Estimates, from a fitted model

Columns: ML-estimated volume per atom [Å³]; ML-estimated formation enthalpy [eV/atom]
Na2LiYTi6O15 is 11.4 -3.17
hexagonal zirconium gallium antimonide Zr5GaSb3 (P63/mcm, hexagonal) is 21 -0.89
C9Sb5O5 is 18.4 -0.10
rubidium lanthanum sulfide RbLaS3 is 29 -1.74
Rb10Sn3W2Br30 is 35 -1.35
Cs2MnSe5C2O4 is 26 -1.04
Li1.98In2SiAg0.02S6 is 22 -1.03
niobium copper selenide NbCuSe3 is 22 -0.69